All results below come from a machine-learned surrogate that estimates what the named method would give; none is a calculation or measurement. Some random noise has been added.

Question: For the complex formed by substitutional Hf on the Ge site and substitutional N on the Si site (HfGe–NSi) in zinc-blende Si0.5Ge0.5 (F-43m, No. 216, an ordered alloy), what is the binding energy (positive if they attract) (between neutral defects) in estimated hybrid DFT (HSE06)? Answer: 2.5 eV.
Method: estimated hybrid DFT (HSE06); property: binding energy (positive if they attract) (between neutral defects); structure: the Sr–Ru complex (Sr_Si–Ru_i) in silicon (Si); value: about 2.5 eV.
For a single Hf interstitial added to a vacant site bordered by three Si in substitutional positions in diamond-cubic Ge (remark: all defects neutral), estimated hybrid DFT (HSE06) gives the interstitial trapping energy as about 3.89 eV.
Our estimated hybrid DFT (HSE06) estimate of the total association energy (energy released when the vacancy and all dopants come together, all species neutral) for a cluster of two Si and two Ga substituted next to a vacancy in α-germanium is 0.77 eV.
Result for a copper–lanthanum defect pair (Cu_i–La_Ge) in zinc-blende SiGe (F-43m, long-range-ordered alloy), estimated hybrid DFT (HSE06) level, binding energy (positive if they attract) (between neutral defects): about 2.4 eV.
For the AlP3V complex in diamond-cubic Ge (Fd-3m), the total binding energy (fully separated minus clustered, neutral charge states throughout) at the estimated hybrid DFT (HSE06) level of theory is 4.5 eV.
Method: estimated hybrid DFT (HSE06); property: binding energy (positive if they attract) (between neutral defects); structure: substitutional vanadium paired with an interstitial Nb atom in α-Ge; value: 2.3 eV.
For Cd_Ge-Ca_Ge in zinc-blende Si0.5Ge0.5 (ordered alloy), the binding energy E_b for neutral pair from neutral constituents (energy cost of separating the pair) expected from estimated hybrid DFT (HSE06) is 1.11 eV.
